formula & symmetry & functional & lowest plasma frequency [eV] \\
\hline
Zr$_2$CrZnGe$_2$ & No. 156 & ML-DFT (r2SCAN) & 1.54 \\
Hf$_4$TiAs$_4$ & No. 87 & ML-DFT (r2SCAN) & 2.37 \\